Estimates, from a fitted model

For each compound: ML-estimated forbidden gap [electron volts]; ML-estimated volume per atom [Å³]
Bi2GdO4F 2.67 15.40
Rb₂SeBr₆ (space group Fm3̄m) 2.04 32.3
La₆Br₁₃ 1.36 32.8
Cs₅Nb₂Cl₉O₄ 3.19 28.7
NdS₆PtP 1.80 22.0
In₂Ga₄O₉ 3.86 11.24
Ga6SiSe10 2.42 24.5
Na₁.₈₅Cs₀.₁₅Ga₂GeS₆ 3.28 23.8